# Surrogate-model predictions for real and hypothetical materials

With an ML model of the study of a defect (r2SCAN, against HSE06's band edges), we obtain for a chlorine-on-oxygen substitution in bismuth oxytelluride (I4/mmm) (remark: further charges may be stable) a defect's formation energy in mid-gap, under the growth that favours it of 1.9 eV.

With ML-r²SCAN, we obtain for Zn2TiY(110) surface (P4/mmm) a surface energy of 1.4 J/m².

With ML-RPBE, we obtain for the (111) surface of ZrSiAs2 (Pm) an adsorption energy of C by RPBE of 2.9 eV.

Calculations on a-HfO2 with a crystalline TaAlN2 overlayer with ML-r²SCAN (remark: a learned potential made the glass; this method failed a lab check) yield an effective work function of 3.9 eV.